compound  space group  method  surface energy [J/m2]
(101̄0) Rb₂Ga₄O₇ surface  P3̄1m, trigonal  ML-r2SCAN+rVV10  1.03
(210) Sn₃Ta surface  Pm3̄n, cubic  ML-DFT (r2SCAN)  0.75